Predictions of a model fitted to DFT for known or invented materials (not simulated directly).

Crystal, Space group, Method, Result
NaErP2S6, P-31c, "ML-HSE06 with spin-orbit coupling where it matters, averaged at 300 K", HSE06 mean hole effective mass mh* 2.15 m_e
Re3HSe4, "C2/m, No. 12", ML-r²SCAN+rVV10, mh* 1.59 m_e
Ba2Hg(BO3)2, C2/c, ML-r2SCAN, mh* 2.88 m_e
FrAgH2Br4, I222, ML-r²SCAN+rVV10, mh* 3.19 m_e
AuLaTeS, "Pbcm, No. 57", ML-r2SCAN, mh* 0.51 m_e
C4H14Cl4HgN2, P21/c, ML-r²SCAN+rVV10, mh* 2.82 m_e
rubidium cobalt manganese oxide Rb2CoMnO6, "R3, No. 146", "ML-r²SCAN+U, averaged at 300 K", direction-averaged hole mass 9.3 m_e
lanthanum nickel nitride LaNiN3, "C2/m, No. 12", ML-r2SCAN, mh* 1.96 m_e
silver thallium titanium fluoride AgTlTiF6, "P312, No. 149", ML-r2SCAN, mh* 8.9 m_e
Ag2In6Sb4TeSe3, "P1, No. 1", "ML-HSE06 with spin-orbit coupling where it matters, averaged at 300 K, over all directions", HSE06 mean hole effective mass mh* 0.38 m_e
cesium bismuth tungsten oxide CsBiW2O8, "P-3m1, No. 164", ML-r2SCAN, mh* 2.86 m_e
K4Pd(PO4)2, Cmm2, ML-r²SCAN+rVV10, mh* 15.1 m_e
Mo2SnAg4Nd2S13, "Pnma, No. 62", ML-r2SCAN, mh* 1.63 m_e
lithium hexahydroxoplatinate(IV) (Li2Pt(OH)6), "P-3, No. 147", ML-r²SCAN+rVV10, mh* 3.6 m_e
Ac2SeSF2, P-3m1, ML-r2SCAN, mh* 1.21 m_e
bismuth barium tungsten oxide BiBaWO6, "Cc, No. 9", ML-r²SCAN+U, mh* 5.8 m_e